an ML model of the study of adsorption in HSE06+D4 (starting from r2SCAN+rVV10's structures) gives Ti2ZnN(010) (space group Cmcm) a HSE06-D4 adsorption energy of CO of -1.73 eV.
ML-HSE06 with spin–orbit coupling gives the Al0.6875In0.3125As–Al0.9375Ga0.0625As0.375Sb0.625 heterointerface on a (001) GaSb substrate (remark: this method failed a lab check) a valence-band offset (In0.3125Al0.6875As minus Al0.9375Ga0.0625As0.375Sb0.625) of -0.22 eV.
ML-r2SCAN with HSE06 band edges gives Ho substituting for Ba (Ho_Ba) in palmierite-type Ba3V2O8 (remark: further charges may be stable; 4f levels left out) a trap level E_t − E_v (0/+) of 4.25 eV.
ML-r²SCAN predicts that a-In2O3-GeO2-WO3 (37 mol% In2O3 and 16.4 mol% WO3, balance GeO2) (remark: a learned potential made the glass) has a static dielectric constant of 13.0.